Rough figures, taken from calculations and perturbed at random

A Si substitutional on Zr next to an interstitial H atom in monoclinic zirconia was studied in approximate hybrid DFT (HSE06), where its Eb (isolated defects minus complex) for Si_Zr⁰ + Hᵢ¹⁻ → (Si_Zr-Hᵢ)¹⁻ equals 1.56 eV.
An Al substitutional on Si next to a Zr substitutional on Si in quartz (silica) (#154) was studied in approximate hybrid DFT (HSE06), where its Eb (isolated defects minus complex) for n-type limit, EF = Ec equals -0.41 eV.
A Sc substitutional on Al next to a Ti substitutional on Al in wurtzite aluminum nitride was studied in approximate hybrid DFT (HSE06), where its Eb (isolated defects minus complex) for p-type limit, EF = Ev equals -0.23 eV.
Within approximate hybrid DFT (HSE06), a S substitutional on C next to a Si-site vacancy in 4H-silicon carbide (remark: S_C–v_Si can rearrange into a lower defect; v_Si can rearrange into a lower defect) is found to have an Eb (isolated defects minus complex) for S_C¹⁺ + V_Si²⁻ → (S_C-V_Si)¹⁻ of 5.17 eV.
Within approximate hybrid DFT (HSE06), a Lu substitutional on Hf next to a Zr substitutional on Hf in monoclinic hafnium oxide (#14) is found to have an Eb (isolated defects minus complex) for Lu_Hf¹⁻ + Zr_Hf⁰ → (Lu_Hf-Zr_Hf)¹⁻ of -0.1 eV.
Within approximate hybrid DFT (HSE06), a Ca substitutional on Al next to a Si substitutional on Al in α-alumina (#167) is found to have an Eb (isolated defects minus complex) for neutral pair from neutral constituents of 7.65 eV.
Hf on Ga's site next to Sn on Ga's site in β-Ga2O3 (C2/m) was studied in approximate hybrid DFT (HSE06), where its Eb (isolated defects minus complex) for Fermi level at the host's own trapped hole's level equals -0.37 eV.
A Mg substitutional on Ti next to a N substitutional on O in anatase (titanium dioxide) was studied in approximate hybrid DFT (HSE06), where its Eb (isolated defects minus complex) for Mg_Ti²⁻ + N_O⁴⁺ → (Mg_Ti-N_O)²⁺ equals 0.84 eV.
A Sn substitutional on In next to an O interstitial in IGZO (#10) (an ordered alloy) was studied in approximate hybrid DFT (HSE06) (remark: Sn_In–O_i(-1) is lower with its parts further apart), where its Eb (isolated defects minus complex) for Sn_In¹⁺ + Oᵢ²⁻ → (Sn_In-Oᵢ)¹⁻ equals 0.54 eV.
Within approximate hybrid DFT (HSE06), a Mn substitutional on Ga next to an interstitial H atom in hexagonal gallium nitride is found to have an Eb (isolated defects minus complex) for Mn_Ga⁰ + Hᵢ¹⁺ → (Mn_Ga-Hᵢ)¹⁺ of 0.31 eV.
Within approximate hybrid DFT (HSE06), an Al substitutional on In next to an interstitial H atom in bixbyite indium oxide is found to have an Eb (isolated defects minus complex) for Al_In⁰ + Hᵢ¹⁺ → (Al_In-Hᵢ)¹⁺ of -0.24 eV.